Neural-network predictions for real and hypothetical materials (not simulated directly).

Cl$_{2}$O$_{3}$SiSr$_{2}$ (I4/m, #87) was studied in ML-r2SCAN, where its static dielectric constant equals 9.9.
Within ML-r²SCAN+rVV10, a-Te$_{0.66}$Ga$_{0.34}$ (remark: a learned potential made the glass) is found to have a Young's modulus of 26.5 GPa.
AuGa$_{4}$PdPt$_{4}$VW (P4/mmm, #123) was studied in ML-r2SCAN, where its ρ(300 K) equals 23.6 micro-ohm cm.
Within ML-r2SCAN, the (100) surface of Cs$_{2}$In$_{3}$NaO$_{11}$V$_{2}$ (P2$_{1}$, #4) (from the bulk band edges) is found to have a VBM depth below vacuum of 5.67 eV.